Formula  Space group  Theory  Volume-normalized absorption cross section of a small nanosphere in water (400–700 nm) [μm²/μm³]
TiHf3Ir2  Pmc21  ML-DFT (r2SCAN)  12.0
Nb5Ru6Au  Immm  ML-DFT (r2SCAN)  6.79
TiRh2V2  P-3m1  ML-DFT (r2SCAN)  9.7
Ag5Zn6Sb  Immm  ML-DFT (r2SCAN)  11.6
MnAl3CdAu10  Cm  ML-DFT (r2SCAN)  16.9
V3In2  C2/c  ML-DFT (r2SCAN)  10.0
VMo6Se8  Fm-3m  ML-DFT (r2SCAN)  8.40
Au3BBi  C2/m  ML-DFT (r2SCAN)  13.9
La2Ir4ZnGe3  P-4m2  ML-DFT (r2SCAN)  14.1
Ti6MnTe3Pt30  P63mc  ML-DFT (r2SCAN)  9.03
Tb2MoRu3  C2  ML-DFT (r2SCAN)  10.0
Ca4IrSn2  C2/m  ML-DFT (r2SCAN)  18.8
Eu2O2S  P-3m1  ML-DFT (r2SCAN)  3.97
CaHf2N3  Immm  ML-DFT (r2SCAN)  12.2
Rh3BSb  P63/m  ML-DFT (r2SCAN)  14.0
LaSc2Au2B2N3  I4/mmm  ML-DFT (r2SCAN)  20.3
HfRuCu4  F-43m  ML-DFT (r2SCAN)  11.8
MgInOsPt  F-43m  ML-DFT (r2SCAN)  19.4
Ti3In2Al  P4/mmm  ML-DFT (r2SCAN)  15.0
LaPtSn2  Cmcm  ML-DFT (r2SCAN)  15.6
Rh2IrNi  R-3m  ML-DFT (r2SCAN)  7.63
NbGa11Rh13W3  Imm2  ML-DFT (r2SCAN)  12.0
La3Sc6Be36Si3Ge4  F222  ML-DFT (r2SCAN)  14.1
ScV2Ru5B2  Cmmm  ML-DFT (r2SCAN)  7.42
LaN5Bi2  Immm  ML-DFT (r2SCAN)  20.8
Co2BaAl  P21  ML-DFT (r2SCAN)  18.0
SrPdPt  P4/mmm  ML-DFT (r2SCAN)  18.6
La2RuPdAs2O2  P-4m2  ML-DFT (r2SCAN)  13.1
Sn3SeY3  P21/m  ML-r2SCAN+rVV10  14.6
Rh3Fe3Pt  R-3  ML-DFT (r2SCAN)  10.5
AgMnSb  Aem2  ML-DFT (r2SCAN)  11.4
Ti2PN  P63/mmc  ML-DFT (r2SCAN)  15.0